CaAl2Ge2O8 (No. 147); ML-r2SCAN; vib. free energy (50 K): 81 meV per atom
CrNi3B2 (No. 181); ML-r2SCAN; vib. free energy (50 K): 61 meV per atom
LaBiNb2O8 (P-31c); ML-r2SCAN; vib. free energy (50 K): 59 meV per atom
Ba2IrO4 (No. 142); ML-r2SCAN; vib. free energy (50 K): 47 meV per atom
Ag2WO4 (C2/c); ML-r2SCAN; vib. free energy (50 K): 55 meV per atom
Sc5InGa8Ir3 (No. 59); ML-r2SCAN; vib. free energy (50 K): 29 meV per atom
Hf3MoN6 (Cmc21); ML-r2SCAN; vib. free energy (50 K): 72 meV per atom
Ge3Bi2O9 (No. 176); ML-r²SCAN+rVV10; vib. free energy (50 K): 67 meV per atom
CdZn2Te3 (No. 9); ML-r2SCAN; vib. free energy (50 K): 20 meV per atom
Ba2Co8S7O7 (No. 9); ML-r2SCAN; vib. free energy (50 K): 51 meV per atom
Cs2Mo4O13 (No. 146); ML-r²SCAN+U; vib. free energy (50 K): 67 meV per atom
KSb(NO3)F3 (No. 61); ML-r2SCAN; vib. free energy (50 K): 69 meV per atom